Values estimated by a neural network for known or invented materials (not first-principles results).

[ML-r2SCAN+rVV10] Hf(0001)–ML WSSe (S side down) interface: work per unit area to rigidly separate the interface = 2.71 J/m^2
[ML-r2SCAN+rVV10] Ir(110)–ML α-In2Se3 (octahedral In down) interface: work per unit area to rigidly separate the interface = 2.52 J/m^2
[ML-r2SCAN+rVV10] Ni(110)–ML MoSSe (Se side down) interface: work per unit area to rigidly separate the interface = 1.41 J/m^2
[ML-r2SCAN+rVV10] NbS2–ML ZrS2 interface: work per unit area to rigidly separate the interface = 0.26 J/m^2